At the ML-r2SCAN+U+rVV10 level, GeCrCl2F in P4/mmm shows a predicted electronic band gap of 0.00 eV.
At the ML-r2SCAN+rVV10 level, Si<sub>28</sub>H<sub>34</sub>N<sub>4</sub>Te<sub>2</sub> in P-1, #2 shows a predicted electronic band gap of 1.81 eV.